Estimates for ideal, clean interfaces

{"formula": "Cmcm FeAl6(111) grown on Pnma dinickel silicide (100)", "xc": "estimated r2SCAN+rVV10", "W_sep [J m-2]": 3.81}
{"formula": "P-31c Ti6O(0001) grown on Fm-3m zirconium dodecaboride (111)", "xc": "estimated r2SCAN+rVV10", "W_sep [J m-2]": 8.53}